Estimates, from a fitted model

Columns: ML-estimated characteristic Debye temperature [K]; ML-estimated shear modulus G [gigapascals]; ML-estimated thermal conductivity [W/mK]
HgSe4Y2, 186 20.1 1.3
CaWN2, 550 161 28
Rh3O2, 358 61 20
ZrNi2Sb (No. 225), 288 56 10
Gd0.08Ba0.92, 108 6.0 2.1
Sr(SH)2·H2S, 268 11.3 2.2
Pb1.87Bi0.13Pd, 157 21.0 14
Yb2RhAl8, 396 58 24
Sr2La3P10Pt18, 228 52 7.0
Cr3Ni, 522 100 9
ScPd2Sb2, 205 25.5 14
PtP, 266 58 20
V2Zn2.85Ca0.15O8, 453 46.0 2.5
SrFe3, 267 30.0 11
Nb0.89Hf0.11, 242 33.5 25
LiCrSi3, 661 93 6.5
NiIr2, 401 156 72
CaSi2Rh, 392 57 16
BaCu2, 175 14.3 33
Ge2Cu, 321 39.4 39
SrPtAs2, 246 32.2 8
Ta6Rh16Ge7, 267 68 3.9
NbSb, 341 70 10
Co(CN)3, 298 14.2 5.4